Estimates for ideal, clean interfaces

Q: What does ML-predicted r²SCAN+rVV10 give for P63/m Nb3Se4(10-10)/F-43m CdSe(110) (remark: this method failed a lab check: work of separation)?
A: The work of separation is 0.8 J/m².

Task: estimate the ML-predicted r²SCAN+rVV10 result for Fd-3m ScNi2(110)/P6/mmm ZrB2(0001).
Answer: work of separation 5.4 J/m²